Values estimated by a neural network for possibly hypothetical materials (not first-principles results).

| Compound | Symmetry | Case | Functional | Adsorption energy of CO by r2SCAN [eV] |
|---|---|---|---|---|
| Ti6NiSb2 | P-62m | (10-10) surface | ML-r2SCAN | -3.29 |